At the ML-r²SCAN+rVV10 level, trigonal Ta₂C(0001) on a rhombohedral LiTaO₃(11-20) substrate (remark: this method failed a lab check) shows a work of separation per unit area of 2.60 J/m^2. At the ML-r²SCAN+rVV10 level, rhombohedral Bi₂Se₃(0001) on a cubic Ge(110) substrate, lattice match 2 (remark: this method failed a lab check) shows a work of separation per unit area of 0.57 J/m^2. At the ML-r²SCAN+rVV10 level, cubic MgAg(110) on a trigonal Ge₂As₂Te₅(0001) substrate (remark: this method failed a lab check) shows a work of separation per unit area of 0.73 J/m^2. At the ML-r²SCAN+rVV10 level, Fm-3m BaF2(111) on F-43m InSb(111)A (remark: this method failed a lab check) shows a work of separation per unit area of 0.44 J/m^2. At the ML-r²SCAN+rVV10 level, rhombohedral SnSb₂Te₄(0001) on a hexagonal Hf(10-10) substrate (remark: this method failed a lab check) shows a work of separation per unit area of 2.40 J/m^2. According to ML-r²SCAN+rVV10, orthorhombic Sr₃Sn₂O₇(100) on a SnSe(100) (Pnma) substrate, lattice match 2 (remark: this method failed a lab check) has a work of separation per unit area of 0.61 J/m^2. According to ML-r²SCAN+rVV10, tetragonal Rb₂CaH₄(001) on a hexagonal Ru(0001) substrate, lattice match 2 (remark: this method failed a lab check) has a work of separation per unit area of 1.34 J/m^2. At the ML-r²SCAN+rVV10 level, P-3m1 MgI2(01-11) on Pnma BaCl2(100) (remark: this method failed a lab check) shows a work of separation per unit area of 0.43 J/m^2. According to ML-r²SCAN+rVV10, rhombohedral GeSb₂Te₄(0001) on a triclinic Mg₂V₂O₇(001) substrate (remark: this method failed a lab check) has a work of separation per unit area of 0.26 J/m^2. At the ML-r²SCAN+rVV10 level, hexagonal YSi₂(11-20) on a cubic InP(110) substrate (remark: this method failed a lab check) shows a work of separation per unit area of 0.90 J/m^2. According to ML-r²SCAN+rVV10, Cmcm YSi(001) on P63/mmc MoS2(0001) (remark: this method failed a lab check) has a work of separation per unit area of 0.75 J/m^2. According to ML-r²SCAN+rVV10, 6H SiC(0001)B on a cubic FeNi₃(110) substrate (remark: this method failed a lab check) has a work of separation per unit area of 4.50 J/m^2.